| Compound | Space group | Case | Method | Surface formation energy [J/m^2] |
|---|---|---|---|---|
| Si3O3(PO4)2 (01-1) surface | P1 | - | ML-DFT (r2SCAN) | 1.34 |
| lanthanum gallium bismuth oxide LaGa2BiO6 | P1 | (110) surface | ML-DFT (r2SCAN) | 0.98 |
| YSbSe3 | P21/m | (100) surface | ML-r²SCAN+D4 | 0.19 |
| BaSb4SeGe | Pmma | (112) surface | ML-r²SCAN+rVV10 | 0.49 |